{"compound": "SrNiPdSi2", "space_group": "I-4m2", "method": "ML-r2SCAN meta-GGA", "RMS Fermi velocity [×10⁵ m/s]": 5.6}
{"compound": "tetragonal W2VAl", "space_group": "P42/mmc, No. 131", "method": "ML-r2SCAN meta-GGA", "RMS Fermi velocity [×10⁵ m/s]": 2.8}
{"compound": "tetragonal zirconium monosulfide", "space_group": "P4/nmm, No. 129", "method": "ML-r2SCAN meta-GGA", "RMS Fermi velocity [×10⁵ m/s]": 5.8}
{"compound": "tetragonal Sr2YPt2", "space_group": "P4/mbm, No. 127", "method": "ML-r2SCAN meta-GGA", "RMS Fermi velocity [×10⁵ m/s]": 3.5}
{"compound": "hexagonal CaMg2Si3", "space_group": "P6/mmm, No. 191", "method": "ML-r2SCAN meta-GGA", "RMS Fermi velocity [×10⁵ m/s]": 7.8}
{"compound": "hexagonal La12Mg2Te3S", "space_group": "P-62m, No. 189", "method": "ML-r2SCAN+rVV10", "RMS Fermi velocity [×10⁵ m/s]": 2.1}
{"compound": "orthorhombic La4NiK3", "space_group": "Pmm2, No. 25", "method": "ML-r2SCAN meta-GGA", "RMS Fermi velocity [×10⁵ m/s]": 2.2}
{"compound": "Y2CoUC", "space_group": "P4/mmm", "method": "ML-r2SCAN meta-GGA", "RMS Fermi velocity [×10⁵ m/s]": 2.6}
{"compound": "Sr4In5Cu5Pd5Ru5", "space_group": "C2", "method": "ML-r2SCAN meta-GGA", "RMS Fermi velocity [×10⁵ m/s]": 3.2}
{"compound": "Ta12Nb3MoC16", "space_group": "Amm2", "method": "ML-r2SCAN meta-GGA", "RMS Fermi velocity [×10⁵ m/s]": 5.8}
{"compound": "rhombohedral SrPd2In2", "space_group": "R3m, No. 160", "method": "ML-r2SCAN meta-GGA", "RMS Fermi velocity [×10⁵ m/s]": 7.0}
{"compound": "tetragonal Cu2ZnGa", "space_group": "P4/mmm, No. 123", "method": "ML-r2SCAN meta-GGA", "RMS Fermi velocity [×10⁵ m/s]": 13}